Approximate values: calculated results with some random noise added.

The pair binding energy (energy cost of separating the pair) for neutral pair from neutral constituents obtained with approximate HSE06 for a Cd atom occupying a Ga lattice site adjacent to the Ga vacancy (Cd_Ga–V_Ga) in GaN (remark: Cd_Ga–v_Ga(0) can rearrange into a lower defect; the host may rearrange around Cd_Ga–v_Ga(0); Cd_Ga–v_Ga can rearrange into a lower defect) is about 1.23 eV.
For an Al atom occupying a Ga lattice site adjacent to a Sn atom occupying a Ga lattice site (Al_Ga–Sn_Ga) in GaN, we find the approximate HSE06 pair binding energy (energy cost of separating the pair) for neutral pair from neutral constituents to be about 0.40 eV.
Based on approximate HSE06, the pair binding energy (energy cost of separating the pair) for neutral pair from neutral constituents for a F atom occupying an O lattice site adjacent to a N atom occupying an O lattice site (F_O–N_O) in OZn is estimated at 1.4 eV.
The approximate HSE06 result for the pair binding energy (energy cost of separating the pair) for neutral pair from neutral constituents of substitutional Al adjacent to substitutional B (Al_Ge–B_Ge) in Ge is about -0.3 eV.
With approximate HSE06, the pair binding energy (energy cost of separating the pair) for neutral pair from neutral constituents for S on O's site next to interstitial Cu in alpha-quartz SiO2 (P3221) is about 0.5 eV.
